Surrogate-model predictions

crystal & case & functional & remark & -2/-4 thermodynamic level (from VBM) [eV] \\
\hline
monoclinic HfO2 & N_i interstitial beside In replacing a Hf atom & surrogate HSE06 & shallow levels aren't counted & 3.92 \\